A fitted model's guesses for materials that may not exist:

When N<sub>6</sub>O<sub>3</sub>Ti<sub>6</sub> (P2<sub>1</sub>, No. 4) is calculated with ML-r2SCAN+rVV10 shifted to the HSE06 gap, the long-wavelength refractive index is 3.01. We ran ML-r2SCAN shifted to the HSE06 gap on F<sub>2</sub>O<sub>2</sub>U (Pnma, No. 62) and found that its long-wavelength refractive index is 1.75. When Ca<sub>3</sub>F<sub>13</sub>Pb<sub>2</sub>Rb<sub>3</sub> (P4/mmm, No. 123) is calculated with ML-r2SCAN shifted to the HSE06 gap, the long-wavelength refractive index is 1.536. We ran ML-r2SCAN shifted to the HSE06 gap on CaLa<sub>2</sub>O<sub>6</sub>Zr (R-3, No. 148) and found that its long-wavelength refractive index is 2.00. When C<sub>22</sub>H<sub>20</sub>Sb<sub>2</sub>Li<sub>4</sub>O<sub>12</sub>Ti<sub>2</sub> (P-1, No. 2) is calculated with ML-r2SCAN+rVV10 shifted to the HSE06 gap, the long-wavelength refractive index is 1.83. We ran ML-r2SCAN+rVV10 shifted to the HSE06 gap on C20H20Se4Sn (Pm) and found that its long-wavelength refractive index is 1.94. When C<sub>14</sub>H<sub>7</sub>N<sub>4</sub>O<sub>12</sub>Rb (P-1, No. 2) is calculated with ML-r2SCAN+rVV10 shifted to the HSE06 gap, the long-wavelength refractive index is 1.79. We ran ML-r2SCAN+U shifted to the HSE06 gap on Ni<sub>4</sub>O<sub>12</sub>Sb<sub>2</sub>Zn<sub>3</sub> (C2/c, No. 15) and found that its long-wavelength refractive index is 1.99. We ran ML-r2SCAN+rVV10 shifted to the HSE06 gap on RuS<sub>2</sub> (C2/m, No. 12) and found that its long-wavelength refractive index is 3.88. We ran ML-r2SCAN+U shifted to the HSE06 gap on CuF<sub>4</sub>Sr (C2/c, No. 15) and found that its long-wavelength refractive index is 1.471. We ran ML-r2SCAN+rVV10 shifted to the HSE06 gap on Ra(OH)Cl·2H<sub>2</sub>O (P4/nmm, No. 129) and found that its long-wavelength refractive index is 1.62. We ran ML-r2SCAN shifted to the HSE06 gap on Rb2LiAgF6 (Fm-3m) and found that its long-wavelength refractive index is 1.74. When AgGa<sub>5</sub>S<sub>8</sub> (P-42m, No. 111) is calculated with ML-r2SCAN+rVV10 shifted to the HSE06 gap, the long-wavelength refractive index is 2.36. We ran ML-r2SCAN shifted to the HSE06 gap on BeCaO<sub>4</sub>Pb (Cm, No. 8) and found that its long-wavelength refractive index is 2.03. We ran ML-r2SCAN shifted to the HSE06 gap+SOC on Rb4PdSb2 (R-3m) and found that its long-wavelength refractive index is 2.77. We ran ML-r2SCAN+rVV10 shifted to the HSE06 gap on AgF<sub>12</sub>P<sub>2</sub> (P-1, No. 2) and found that its long-wavelength refractive index is 1.526.